# Predictions of a model fitted to DFT for real and hypothetical materials (not first-principles results)

[ML-r2SCAN with HSE06 band edges] cubic Ta3PaK4O12 in Im-3m, H in an interstitial position, at the defect's most favorable μ limit (remark: further charges may be stable): formation energy in the -1 charge state with the Fermi level at the valence band maximum = 5.71 eV
[ML-r2SCAN] monoclinic Ba2Co2Ge9P4Rh2 in Pc: CIE 1976 lightness = 76.3
[ML-r2SCAN] MnC3 in P4mm: intensity reflection coefficient at 550 nm = 40.8 %
[ML-r2SCAN] tetragonal GaWRh14 in P4/mmm: maximum ρλ over the transport axes = 9.6 ×10⁻¹⁶ Ω m²